Estimated by a model fitted to DFT

With ML-r2SCAN+rVV10, we obtain for R-3m KNdS2(0001) on Pnma SnSe(100) a work of separation (WoS) of 0.27 J/m2.

Calculations on MgAu(111) deposited on Ni3S2(21-31) with ML-r2SCAN+rVV10 yield a work of separation (WoS) of 1.43 J/m2.

Calculations on P63/mmc Os(10-11) on Pm-3m PdCu3(100) with ML-r2SCAN+rVV10 yield a work of separation (WoS) of 4.75 J/m2.

With ML-r2SCAN+rVV10, we obtain for Nb3Ge(100) deposited on ScS(100) a work of separation (WoS) of 2.02 J/m2.

With ML-r2SCAN+rVV10, we obtain for Cu(111) on BeO(10−10) (wurtzite structure) (remark: this method failed a lab check: a work of adhesion's change between two substrates) an interfacial cleavage energy of 0.67 J/m2.

Calculations on BP(110) deposited on BaZnF4(110) with ML-r2SCAN+rVV10 yield a work of separation (WoS) of 0.94 J/m2.

Calculations on RbDyO2(0001) deposited on MgO(100) with ML-r2SCAN+rVV10 yield a work of separation (WoS) of 0.2 J/m2.

With ML-r2SCAN+rVV10, we obtain for Pnma YScO3(100) on I-42d ZnGeAs2(110) a work of separation (WoS) of 1.15 J/m2.

Calculations on Ta3AlC2(0001) deposited on VRh3(110) with ML-r2SCAN+rVV10 yield a work of separation (WoS) of 5.7 J/m2.

With ML-r2SCAN+rVV10, we obtain for MoP(0001) deposited on YCo5(0001) a work of separation (WoS) of 4.75 J/m2.

With ML-r2SCAN+rVV10, we obtain for hexagonal NbN(10-12) deposited on ZrGe(110) a work of separation (WoS) of 2.72 J/m2.

With ML-r2SCAN+rVV10, we obtain for ThP(100) deposited on TaIr3(100) a work of separation (WoS) of 3.7 J/m2.